Rough figures, taken from calculations and perturbed at random

Q: What does approximate HSE06 give for the complex formed by a C dopant on an O site and interstitial Li in monoclinic hafnium oxide (remark: C_O–Li_i(+5) may not be converged)?
A: The complex binding energy ((C_O–Li_i)[5+] formed from C_O[4+] + Li_i[+], energy cost of separating the pair) is -0.57 eV.